Surrogate-model predictions

Compound, Symmetry, Case, Theory, Remark, Result
hexagonal BN, -, nearest-neighbor pair of a Mn_i interstitial and Ge replacing a B atom, ML-HSE06, shallow levels aren't counted, transition level for -1/-2 relative to the VBM 5.53 eV
TiO2, -, "+1 state of vacancy-mediated As_O (V_O partner), rutile", ML-predicted r2SCAN, -, migration energy 1.81 eV
HfZrO4, Pc, "Cu interstitial beside an In atom occupying a Zr site, an ordered alloy", estimated HSE06, -, pair binding energy at total charge +1 0.6 eV
beta-SiC, -, first-neighbour pair formed by Sn at a site normally held by Si and one Ge atom in place of a host Si atom, ML-HSE06, -, binding energy (positive if they attract) (Ge_Si(0) + Sn_Si(0) → Ge_Si–Sn_Si(0)) -0.1 eV